ML-r²SCAN gives hexagonal TaRhGa intermetallic (P-62m, hexagonal) a plasma frequency of 2.83 eV.
ML-r²SCAN predicts that Mn4Cu15Si (P-3) has a plasma frequency of 4.30 eV.
ML-r²SCAN gives trigonal TlMn3Ti2HfLi2S9 (P3m1, trigonal) a plasma frequency of 0.84 eV.
ML-r²SCAN gives orthorhombic Hf4Si3Ir6Rh2Au (Cmcm, orthorhombic) a plasma frequency of 2.79 eV.
ML-r²SCAN predicts that trigonal Au3Ga5Al intermetallic (P3m1, trigonal) has a plasma frequency of 6.52 eV.
ML-r²SCAN gives orthorhombic FeNi4Pt intermetallic (Cmmm, orthorhombic) a plasma frequency of 5.94 eV.
ML-r²SCAN predicts that tetragonal strontium rhodium iridium selenide Sr2RhIr3Se4 (P-4m2, tetragonal) has a plasma frequency of 3.07 eV.
ML-r²SCAN gives monoclinic RhPt2 intermetallic (C2/m, monoclinic) a plasma frequency of 6.63 eV.
ML-r²SCAN gives orthorhombic LaMg2Pt4 intermetallic (Pca21, orthorhombic) a plasma frequency of 3.25 eV.
ML-r²SCAN predicts that monoclinic Rh2Zn6Ti2Zr3La4 (C2/m, monoclinic) has a plasma frequency of 2.00 eV.
ML-r²SCAN predicts that monoclinic Y3AgPd6Au2 intermetallic (Pm, monoclinic) has a plasma frequency of 3.85 eV.
ML-r²SCAN+rVV10 gives trigonal scandium magnesium telluride Sc6MgTe5 (P312, trigonal) a plasma frequency of 2.21 eV.